Machine-learning estimates, not calculations

bcc W (110)/cubic LaSe (100) stack by surrogate r2SCAN+rVV10 -> work of separation 1.98 J/m^2
tetragonal NbAs (101)/hexagonal VB₂ (101̄1) stack by surrogate r2SCAN+rVV10 -> work of separation 2.5 J/m^2
Ibam Ti6Ge5(010) on F-43m GaP(110) by surrogate r2SCAN+rVV10 (remark: this method failed a lab check: work of separation) -> work of separation 1.65 J/m^2
hexagonal MnBi (101̄0)/orthorhombic BaPd (010) stack by surrogate r2SCAN+rVV10 -> work of separation 1.07 J/m^2
TaN (101̄0) (P6̄m2)/tetragonal Ni₂B (101) stack by surrogate r2SCAN+rVV10 -> work of separation 2.27 J/m^2
tetragonal CoPt (001)/cubic ScAl₃ (100) stack by surrogate r2SCAN+rVV10 -> work of separation 4.08 J/m^2
tetragonal YSi₂ (001)/rhombohedral La₂GeI₂ (0001) stack by surrogate r2SCAN+rVV10 (remark: this method failed a lab check: work of separation) -> work of separation 0.34 J/m^2
cubic ErSb (100)/cubic C (111) stack by surrogate r2SCAN+rVV10 (remark: this method failed a lab check: work of separation) -> work of separation 2.9 J/m^2
rhombohedral KSmS₂ (101̄4)/orthorhombic Sr₂PdO₃ (001) stack by surrogate r2SCAN+rVV10 -> work of separation 0.78 J/m^2
tetragonal CuAu (001)/cubic KCl (100) stack by surrogate r2SCAN+rVV10 (remark: this method failed a lab check: work of separation) -> work of separation 0.56 J/m^2
fcc Pt (111)/L12 NbIr₃ (110) stack by surrogate r2SCAN+rVV10 -> work of separation 4.83 J/m^2
M-LiTa₃O₈ (110)/cubic C (100) stack by surrogate r2SCAN+rVV10 -> work of separation 0.91 J/m^2
cubic YH₂ (110)/cubic HfB₁₂ (110) stack by surrogate r2SCAN+rVV10 -> work of separation 3.65 J/m^2
cubic YN (100)/tetragonal NiF₂ (100) stack by surrogate r2SCAN+rVV10 -> work of separation 0.78 J/m^2
monoclinic TiO (201̄)/rutile RuO₂ (110) stack by surrogate r2SCAN+rVV10 -> work of separation 3.88 J/m^2
D03 LaMg₃ (111)/B2 HoMg (110) stack by surrogate r2SCAN+rVV10 -> work of separation 1.73 J/m^2
orthorhombic ZrGe₂ (010)/rhombohedral YOF (0001) stack by surrogate r2SCAN+rVV10 (remark: this method failed a lab check: work of separation) -> work of separation 0.62 J/m^2
hexagonal LiPd (101̄1)/monoclinic CuAl (101̄) stack by surrogate r2SCAN+rVV10 -> work of separation 2.69 J/m^2
cubic CdTe (100)/orthorhombic Ca₃SiO (100) stack by surrogate r2SCAN+rVV10 -> work of separation 1.26 J/m^2
α-Ti₃AlC₂ (0001)/tetragonal MgSiAs₂ (100) stack by surrogate r2SCAN+rVV10 (remark: this method failed a lab check: work of separation) -> work of separation 3.47 J/m^2
Pm-3m NdZn(111) on R-3c Ni3C(01-12) by surrogate r2SCAN+rVV10 -> work of separation 3.66 J/m^2
Ti₂N (101) (anti-rutile structure) with a Pt (001) overlayer by surrogate r2SCAN+rVV10 (remark: this method has passed no lab check, and failed one on pairs that react) -> work of separation 4.68 J/m^2
SrSnO₃ (001) (orthorhombic perovskite structure) with an Au (001) overlayer by surrogate r2SCAN+rVV10 (remark: this method failed a lab check: a work of adhesion's change between two substrates) -> work of separation 1.24 J/m^2
hexagonal SrAgP (0001)/cubic CuBr (111)A stack by surrogate r2SCAN+rVV10 -> work of separation 1.5 J/m^2
R-3m LiRhO2(10-14) on Pnnm FeSe2(101) by surrogate r2SCAN+rVV10 -> work of separation 1.37 J/m^2
orthorhombic V₃B₄ (001)/orthorhombic TiGe₂ (111) stack by surrogate r2SCAN+rVV10 -> work of separation 3.79 J/m^2
P-31c Ti6O(0001) on P212121 GeF2(101) by surrogate r2SCAN+rVV10 (remark: this method failed a lab check: work of separation) -> work of separation 3.36 J/m^2
monoclinic Pt₅Se₄ (001)/tetragonal TaP (103) stack by surrogate r2SCAN+rVV10 -> work of separation 1.18 J/m^2
Pm-3m YMg(100) on I-42d AgInSe2(103) by surrogate r2SCAN+rVV10 (remark: this method failed a lab check: work of separation) -> work of separation 2.99 J/m^2
α2-Ti₃Al (0001)/monoclinic HfZrO₄ (102) [ferroelectric hafnia (210)] stack by surrogate r2SCAN+rVV10 (remark: this method failed a lab check: work of separation) -> work of separation 2.21 J/m^2
rhombohedral YOF (0001)/hexagonal InGaO₃ (101̄2) stack by surrogate r2SCAN+rVV10 -> work of separation 1.17 J/m^2
hexagonal Pd₂Si (101̄0)/rhombohedral B (101̄1) stack by surrogate r2SCAN+rVV10 (remark: this method failed a lab check: work of separation) -> work of separation 3.07 J/m^2